Learned estimates of DFT results (not first-principles results).

Task: estimate the ML-r²SCAN+rVV10 with HSE06 band edges result for the Ni(001)/SrO(110) (rock salt type) interface.
Answer: electron barrier 1.73 eV

Task: estimate the ML-r²SCAN+rVV10 with HSE06 band edges result for the Hf(0001)/HfSiO₄(101) (zircon type) interface.
Answer: electron barrier 2.57 eV

Task: estimate the ML-r²SCAN+rVV10 with HSE06 band edges result for the K(110)/InTaO₄(010) (wolframite type) interface.
Answer: electron barrier 1.24 eV

Task: estimate the ML-r²SCAN+rVV10 with HSE06 band edges result for the Cr(110)/MgO(110) (rock salt type) interface.
Answer: electron barrier 2.53 eV

Q: What does ML-r²SCAN+rVV10 with HSE06 band edges give for the Al₃Sc(111)/ThO₂(110) (fluorite type) interface?
A: The electron barrier is 2.32 eV.

Task: estimate the ML-r²SCAN+rVV10 with HSE06 band edges result for Tl(0001) on BeAl2O4(100) (olivine structure).
Answer: electron barrier 4.76 eV

Q: What does ML-r²SCAN+rVV10 with HSE06 band edges give for Pb(111) on Sn-ended SrSnO3(010) (orthorhombic perovskite structure)?
A: The electron barrier is 0.73 eV.

Q: What does ML-r²SCAN+rVV10 with HSE06 band edges give for the Sn(100)/AlPO₄(101̄2) (berlinite type) interface?
A: The electron barrier is 2.65 eV.

Task: estimate the ML-r²SCAN+rVV10 with HSE06 band edges result for Pd(001) on Ca-ended CaSnO3(010) (orthorhombic perovskite structure).
Answer: electron barrier 1.17 eV

Q: What does ML-r²SCAN+rVV10 with HSE06 band edges give for the Y(0001)/TiO₂(001) (anatase structure) interface?
A: The electron barrier is -0.01 eV.

Task: estimate the ML-r²SCAN+rVV10 with HSE06 band edges result for the Nb(110)/Ta₂O₅(110) (B-type pentoxide type) interface.
Answer: electron barrier 0.73 eV

Task: estimate the ML-r²SCAN+rVV10 with HSE06 band edges result for Sb(0001) on Y2O3(110) (bixbyite structure).
Answer: electron barrier 3.21 eV

Q: What does ML-r²SCAN+rVV10 with HSE06 band edges give for Al(001) on ZnWO4(010) (wolframite structure)?
A: The electron barrier is 0.27 eV.

Q: What does ML-r²SCAN+rVV10 with HSE06 band edges give for Ag(001) on Mg-ended KMgF3(001) (cubic perovskite structure)?
A: The electron barrier is 4.44 eV.

Task: estimate the ML-r²SCAN+rVV10 with HSE06 band edges result for the Co(0001)/HfGeO₄(112) (scheelite type) interface.
Answer: electron barrier 2.81 eV

Task: estimate the ML-r²SCAN+rVV10 with HSE06 band edges result for the Ru(0001)/TiO₂(101) (anatase structure) interface.
Answer: electron barrier 0.27 eV

Q: What does ML-r²SCAN+rVV10 with HSE06 band edges give for the CuAu(101)/BeO(112̄0) (wurtzite type) interface?
A: The electron barrier is 5.47 eV.

Q: What does ML-r²SCAN+rVV10 with HSE06 band edges give for the Au(111)/Al₂SiO₅(001) (andalusite type) interface?
A: The electron barrier is 4.22 eV.

Q: What does ML-r²SCAN+rVV10 with HSE06 band edges give for the Al(001)/LiTaO₃(112̄0) (lithium niobate type) interface?
A: The electron barrier is 0.74 eV.

Q: What does ML-r²SCAN+rVV10 with HSE06 band edges give for Tl(0001) on In2O3(110) (bixbyite structure)?
A: The electron barrier is -0.12 eV.

Q: What does ML-r²SCAN+rVV10 with HSE06 band edges give for the Ir(001)/Sc₂O₃(110) (bixbyite type) interface?
A: The electron barrier is 2.71 eV.

Task: estimate the ML-r²SCAN+rVV10 with HSE06 band edges result for NiAl(110) on SiO2(100) (rutile structure).
Answer: electron barrier 2.63 eV

Task: estimate the ML-r²SCAN+rVV10 with HSE06 band edges result for the Ni(001)/La₂SiO₅(100) (X1 oxyorthosilicate type) interface.
Answer: electron barrier 2.67 eV

Task: estimate the ML-r²SCAN+rVV10 with HSE06 band edges result for Cu(111) on SrO(001) (rock salt structure).
Answer: electron barrier 2.49 eV